Approximate values from a learned model for known or invented materials

ML-HSE run on Ag₂PO₃F (C2/c, no. 15), (110) surface, from the bulk band edges finished: ionization potential = 7.2 eV
ML-HSE run on CsGaSi₃P₄ (P2₁/m, no. 11), (101̄) surface, from the bulk band edges finished: ionization potential = 4.1 eV
ML-HSE run on RuCO₂ (R3̄m, no. 166), (112̄6) surface, from the bulk band edges finished: ionization potential = 6.0 eV
ML-r²SCAN run on Sr4Zr3O10 (R3m), (01-18) surface, from the bulk band edges finished: ionization potential = 4.7 eV
ML-r²SCAN+rVV10 run on KTh₂V₃O₁₂ (C2/c, no. 15), (100) surface, from the bulk band edges finished: ionization potential = 7.0 eV
ML-HSE run on Ba6Np2U3Cu3O24 (Cc), (010) surface, from the bulk band edges finished: ionization potential = 5.9 eV
ML-HSE run on PtGe₁₅O₃₂ (C2, no. 5), (100) surface, from the bulk band edges finished: ionization potential = 9.0 eV
ML-r²SCAN+rVV10 run on SrIn₂As₂ (P2/m, no. 10), (100) surface, from the bulk band edges finished: ionization potential = 3.8 eV
ML-HSE run on BaO₂ (I4/mmm, no. 139), (101) surface, from the bulk band edges finished: ionization potential = 4.8 eV
ML-r²SCAN+U run on Na₄MgO₄ (P1̄, no. 2), (101̄) surface, from the bulk band edges finished: ionization potential = 3.4 eV
ML-r²SCAN run on RbSbClF₃ (P1̄, no. 2), (001) surface, from the bulk band edges finished: ionization potential = 6.8 eV
ML-HSE run on Rb₂PuO₂Br₄ (C2/m, no. 12), (100) surface, from the bulk band edges finished: ionization potential = 7.0 eV